Surrogate-model predictions

hexagonal WC(10-10) on top of orthorhombic V3B4(001) | ML-r2SCAN+rVV10 | work of separation: 6.67 J/m²
cubic SrTl(110) on top of loellingite FeAs2(001) | ML-r2SCAN+rVV10 (remark: this method failed a lab check: work of separation) | work of separation: 1.78 J/m²
rock-salt ThP(100) on top of rutile CoF2(101) | ML-r2SCAN+rVV10 (remark: this method failed a lab check: work of separation) | work of separation: 1.24 J/m²
Na(110)/SiO2(110) (rutile structure) stack | ML-r2SCAN+rVV10 (remark: this method failed a lab check: a work of adhesion's change between two substrates) | work of separation: 0.97 J/m²
tetragonal NbP(001) on top of skutterudite IrAs3(100) | ML-r2SCAN+rVV10 (remark: this method failed a lab check: work of separation) | work of separation: 3.22 J/m²
CaCu5-type YCo5(0001) on top of trigonal HfSe2(0001) | ML-r2SCAN+rVV10 (remark: this method failed a lab check: work of separation) | work of separation: 1.41 J/m²
P4/mmm FePt(001) on Fm-3m CeO2(111) | ML-r2SCAN+rVV10 (remark: this method failed a lab check: work of separation) | work of separation: 2.54 J/m²
hexagonal Nb2GaC(0001) on top of orthorhombic Bi2O2S(110) | ML-r2SCAN+rVV10 (remark: this method failed a lab check: work of separation) | work of separation: 3.11 J/m²
Pt(111)/RhSi(001) (FeSi structure) stack | ML-r2SCAN+rVV10 (remark: this method has passed no lab check, and failed one on pairs that react) | work of separation: 3.5 J/m²
C15 ScNi2(111) on top of rhombohedral RbPrSe2(10-11) | ML-r2SCAN+rVV10 (remark: this method failed a lab check: work of separation) | work of separation: 1.12 J/m²
hexagonal Nb3S4(10-10) on top of rhombohedral AlF3(10-14) | ML-r2SCAN+rVV10 (remark: this method failed a lab check: work of separation) | work of separation: 1.01 J/m²
Cmcm SrSn(001) on P4/mmm FePt(100) | ML-r2SCAN+rVV10 | work of separation: 2.33 J/m²
C2/m Pt3Si(110) on P-3m1 AgScSe2(10-12) | ML-r2SCAN+rVV10 (remark: this method failed a lab check: work of separation) | work of separation: 1.43 J/m²
Pm-3m MgAg(111) on Pm-3m ScRh3(111) | ML-r2SCAN+rVV10 | work of separation: 2.7 J/m²
Au(001)/SrO(110) (rock salt structure) stack | ML-r2SCAN+rVV10 (remark: this method failed a lab check: a work of adhesion's change between two substrates) | work of separation: 1.16 J/m²
L12 NbRh3(111) on top of B2 VTc(111) | ML-r2SCAN+rVV10 | work of separation: 4.59 J/m²